Neural-network predictions for materials that may not exist (not simulated directly).

Calculations on P42/nmc ZrO2(100) on P-3m1 La2O3(0001), fit 2 with ML-r²SCAN+rVV10 (remark: this method failed a lab check) yield a work of separation of 1.9 J m-2.

Calculations on Mg3Sb8Y (P3m1, no. 156) with ML-DFT (r2SCAN) yield a predicted energy band gap of 0.0 eV.

Calculations on LuB2/AlGaN2(0001) with ML-DFT (r2SCAN) yield an interface energy per unit area of -0.1 J m-2.

Calculations on the Gd11O24Y5(11-1) surface (C2, no. 5) with ML-DFT (r2SCAN) yield a surface energy σ of 1.2 J m-2.

Calculations on FeH2C8O8F12 (P-1, no. 2) with ML-r²SCAN+U (remark: without LO-TO splitting) yield a highest phonon wavenumber at q = 0 (without LO–TO splitting) of 2519 cm^-1.

Calculations on C8O3S9V16 (Cmcm, no. 63) with ML-DFT (r2SCAN) yield a bulk modulus B_0 of 110 GPa.

With ML-DFT (r2SCAN), we obtain for FeCo6Cu (Fm-3m) a bulk modulus B_0 of 195 GPa.

Calculations on As4InK11O16 (P1, no. 1) with ML-hybrid DFT (HSE06) yield a predicted energy band gap of 4.4 eV.